| Crystal | Space group | Theory | Result |
|---|---|---|---|
| orthorhombic MgNiRh | Cmcm | ML-r²SCAN, quasi-harmonic to first order | average linear CTE at room temperature (r2SCAN) 11.8 10⁻⁶/K |
| HfZrFe3Cu | P63/mmc | ML-r²SCAN | α_V/3 at room temperature 9.2 10⁻⁶/K |
| rhombohedral B₁₂O₁₅P₂ | R32 | ML-r²SCAN, quasi-harmonic to first order | average linear CTE at room temperature (r2SCAN) 8.9 10⁻⁶/K |
| triclinic Al₃O₆Rh | P1̄ | ML-r²SCAN | α_V/3 at room temperature 4.3 10⁻⁶/K |
| orthorhombic GaGdO₃ | Pnma | ML-r²SCAN, quasi-harmonic to first order | average linear CTE at room temperature (r2SCAN) 8.0 10⁻⁶/K |
| tetragonal Ce₄HfN₉NdSr₂ | I4/mmm | ML-r²SCAN | α_V/3 at room temperature 10.5 10⁻⁶/K |
| Hf2Mn3Fe | P4332 | ML-r²SCAN, quasi-harmonic to first order | average linear CTE at room temperature (r2SCAN) 9.9 10⁻⁶/K |
| rhombohedral Ga₂O₆RhY | R32 | ML-r²SCAN, quasi-harmonic to first order | average linear CTE at room temperature (r2SCAN) 5.7 10⁻⁶/K |
| Cd6Ga2Ir9O4 | P4132 | ML-r²SCAN, quasi-harmonic to first order | average linear CTE at room temperature (r2SCAN) 8.9 10⁻⁶/K |
| triclinic Ba₃Gd₄O₉ | P1̄ | ML-r²SCAN | α_V/3 at room temperature 9.8 10⁻⁶/K |
| monoclinic Se₃Tl₂ | P2₁/c | ML-r²SCAN, quasi-harmonic to first order | average linear CTE at room temperature (r2SCAN) 25.6 10⁻⁶/K |
| triclinic C₁₃H₈CuN₄O₆ | P1̄ | ML-r²SCAN | α_V/3 at room temperature 16.1 10⁻⁶/K |
| tetragonal Bi₂Ca₄N | I4/mmm | ML-r²SCAN | α_V/3 at room temperature 15.2 10⁻⁶/K |
| CsHf3Tc2N5 | I4/mcm | ML-r²SCAN, quasi-harmonic to first order | average linear CTE at room temperature (r2SCAN) 6.9 10⁻⁶/K |
| monoclinic Li₄Sb₂Zn | Cc | ML-r²SCAN+rVV10, quasi-harmonic to first order | average linear CTE at room temperature (r2SCAN) 24.9 10⁻⁶/K |
| cubic CaMg₂ | Fd3̄m | ML-r²SCAN, quasi-harmonic to first order | average linear CTE at room temperature (r2SCAN) 19.3 10⁻⁶/K |